Formula	Symmetry	Functional	Predicted bandgap [eV]
In2Hf3O9	P1, No. 1	ML-r2SCAN meta-GGA	3.4